Q: What does ML-r2SCAN+rVV10 give for amorphous Hf48Ge34Si18 oxide (remark: a learned potential made the glass)?
A: The gravimetric density is 6.14 g/cm³.

Task: estimate the ML-r2SCAN+rVV10 result for paired Np-on-Au and Au-on-Np antisites in TlAuNpS3 (Cmcm, No. 63) (charge: 0).
Answer: antisite pair formation energy (nearby sites) 2.84 eV

Q: What does ML-r2SCAN+rVV10 with HSE06 band edges give for Fm-3m Au(111) on Pm-3m SrTiO3(100) (remark: this method failed a lab check)?
A: The n-type Schottky barrier is 0.67 eV.

Task: estimate the ML-r2SCAN meta-GGA result for an ErSi/diamond(100) stack.
Answer: specific interfacial energy 3.78 J/m²

Task: estimate the ML-r2SCAN meta-GGA result for Mg5Cu2In4 (Pbam, No. 55).
Answer: predicted band gap Eg 0.00 eV

Q: What does ML-r2SCAN meta-GGA give for the (001) surface of SrNiLuSbO6 (P-1, No. 2)?
A: The γ_surf is 1.31 J/m².

Q: What does ML-r2SCAN+rVV10 with HSE06 band edges give for a film of BaAgSb(0001) on Si(110), fit 4?
A: The valence band offset of BaAgSb with respect to Si is 0.75 eV.

Task: estimate the ML-r2SCAN+rVV10 with HSE06 band edges result for nitrogen replacing sulfur in KIrS2 (P-3m1, No. 164) (remark: further charges may be stable).
Answer: acceptor level (0/-) above Ev 1.10 eV

Q: What does ML-DFT (PBEsol) give for C15b AuBe5?
A: The predicted band gap Eg is 0.00 eV.

Task: estimate the ML-r2SCAN meta-GGA result for sodium hydrazinidoborane (NaBN2H6) (P21/c, No. 14) (remark: without LO-TO splitting).
Answer: highest phonon wavenumber at q = 0 (without LO–TO splitting) 3450 cm⁻¹

Task: estimate the ML-r2SCAN meta-GGA result for a neutral vacancy on the nitrogen sublattice in BaCaN (P3m1, No. 156) (N-rich).
Answer: formation energy 2.41 eV

Q: What does ML-r2SCAN meta-GGA give for amorphous SiO2/HfO2 with an oxide layer of 50% Ca and 50% Tm, at 3.6×10¹⁴ cations/cm² (remark: a learned potential made the glass; this method failed a lab check; the HfO2 is largely crystalline)?
A: The Vth shift is -0.597 V.

Task: estimate the ML-r2SCAN meta-GGA result for MgSb2Se4 (Pnma).
Answer: conduction-band effective mass 0.40 m0

Task: estimate the ML-r2SCAN meta-GGA result for an isolated La solute atom in elemental tin (Sn) (I4/mmm, No. 139).
Answer: solution energy E_sol (elemental solute reference) -1.65 eV

Task: estimate the ML-r2SCAN meta-GGA result for a Hf3Ir/a-ZrO2 stack (remark: a learned potential made the glass; this method failed a lab check).
Answer: Φm,eff 3.65 eV

Task: estimate the ML-r2SCAN+rVV10 result for amorphous Si0.42Ta0.35Ti0.23O2.175 (remark: a learned potential made the glass).
Answer: formation energy -3.04 eV per atom